Machine-learning estimates, not calculations

crystal, space group, system, functional, result
zircon (ZrSiO4), -, Be occupying one Si site as a nearest neighbour of Ge on the Si sublattice, estimated HSE06, binding energy (positive if they attract) (between neutral defects) 0.19 eV
zircon-type HfSiO4, -, first-neighbour pair formed by the Mg_Si substitutional defect and a single Hf vacancy, ML-estimated HSE06, charge-conserving binding energy for Mg_Si(-2) + v_Hf(-2) → Mg_Si–v_Hf(-4) -0.01 eV
bixbyite In2O3, Ia-3, "extra, interstitial oxygen atom beside fluorine in place of one oxygen atom", surrogate HSE06, "energy lowering upon pairing, F_O(+1) + O_i(-2) → F_O–O_i(-1) 1.88 eV"
monoclinic HfO2, -, Nb_Hf substitution paired with a Be interstitial, estimated HSE06, neutral-state association energy 0.47 eV
diamond (C), -, Pd at a site normally held by C directly beside Sn occupying one C site, ML-predicted HSE06, energy released by the reaction Pd_C(-2) + Sn_C(0) → Pd_C–Sn_C(-2) 0.84 eV
zinc-blende InP, -, C on In's site next to Hf on In's site, surrogate HSE06, E_B (neutral) 0.64 eV
wurtzite AlN, -, nearest-neighbour pair of C at a site normally held by N and an interstitial Fe atom, ML-predicted HSE06, binding energy for C_N(0) + Fe_i(+2) → C_N–Fe_i(+2) 1.83 eV
silicon, -, Ge on Si's site next to O on Si's site, ML-estimated HSE06, charge-conserving binding energy for Ge_Si(0) + O_Si(+2) → Ge_Si–O_Si(+2) 0.25 eV
m-ZrO2, -, Mg on the Zr sublattice in the first coordination shell of one Si atom in place of a host O atom, ML-predicted HSE06, energy released by the reaction Mg_Zr(-2) + Si_O(+6) → Mg_Zr–Si_O(+4) 3.84 eV
wurtzite GaN, -, Br in place of one N atom next to S on the N site, surrogate HSE06, stabilization energy of the pair in Br_N(0) + S_N(+1) → Br_N–S_N(+1) -0.01 eV
quartz-type GeO2, -, substitutional C on the Ge site paired with the C_i defect at nearest-neighbour distance, estimated HSE06, pair binding energy for a Fermi level at the host's own trapped hole's level 2.07 eV
β-Si3N4, P63/m, N on Si's site next to Ti on Si's site, ML-estimated HSE06, pair binding energy at total charge -2 0.76 eV
α-Al2O3, -, sulfur on the oxygen site next to a hydrogen atom at an interstitial site, ML-estimated HSE06, binding energy with pair and constituents neutral 0.07 eV
4H-SiC, P63mc, nearest-neighbour configuration of a single O atom replacing C and the Sn-on-Si substitution, estimated HSE06, pair binding energy at total charge +2 0.37 eV
diamond-cubic Ge, Fd-3m, Be on Ge's site next to interstitial H, ML-predicted HSE06, neutral complex dissociation energy 1.79 eV
α-quartz SiO2, P3221, F_O-Zn_Si pair, ML-estimated HSE06, binding energy for F_O(+1) + Zn_Si(0) → F_O–Zn_Si(+1) 1.64 eV
2H-WS2, -, S_i defect directly beside La substituting for W, ML-HSE06, charge-conserving binding energy for La_W(-2) + S_i(0) → La_W–S_i(-2) 0.55 eV
HfZrO4, Pc, "Ti_Zr-Cu_i pair, an ordered alloy", estimated HSE06, binding energy of the complex formed via Ti_Zr(-2) + Cu_i(-1) → Ti_Zr–Cu_i(-3) 0.19 eV
h-BN, P63/mmc, nearest-neighbor pair of a B vacancy and K on the B site, estimated HSE06, stabilization energy of the pair in K_B(-1) + v_B(-1) → K_B–v_B(-2) 3.57 eV
zinc-blende CdTe, -, In on Cd's site next to Si on Te's site, estimated HSE06, fixed-charge binding energy for In_Cd(+1) + Si_Te(-2) → In_Cd–Si_Te(-1) 0.9 eV
N2OSi2, "Cmc2_1, orthorhombic", nickel in an interstitial position adjacent to vanadium in an interstitial position, surrogate HSE, binding energy for Ni_i⁰ + vanadium_i⁰ ⇌ (Ni_i–vanadium_i)⁰ (energy released on pairing) 0.97 eV
"SiGe, ordered as zinc blende (the real alloy is random)", -, Al on Ge's site next to S on Si's site, ML-estimated HSE06, fixed-charge binding energy for Al_Ge(-1) + S_Si(+2) → Al_Ge–S_Si(+1) 1.2 eV
cubic Y2O3, -, Cd atom occupying an Y site next to a Ge atom occupying an Y site, estimated HSE06, pair binding energy for a Fermi level at the conduction band's bottom -0.82 eV
beta-Ga2O3, C2/m, Fe atom occupying a Ga site next to Se substituting for O, estimated HSE06, binding energy in the neutral charge state 0.05 eV